Output of a DFT surrogate for possibly hypothetical materials (not simulated directly):

We ran ML-r2SCAN+rVV10 with HSE06 band edges on the rhombohedral MoS2(0001)/tetragonal CuInS2(101) interface and found that its valence offset (film less substrate) is 0.09 eV.
When Fm-3m LiF(100) on Pnnm In4Te3(010) is calculated with ML-r2SCAN+rVV10 with HSE06 band edges, the valence offset (film less substrate) is -5.28 eV.
We ran ML-r2SCAN+rVV10 with HSE06 band edges on the cubic SiC2N4(110)/monoclinic BiVO4(11-1) interface and found that its valence offset (film less substrate) is -0.37 eV.
We ran ML-r2SCAN+rVV10 with HSE06 band edges on the hexagonal CdSe(11-20)/cubic BaZrO3(110) interface and found that its valence offset (film less substrate) is 1.64 eV.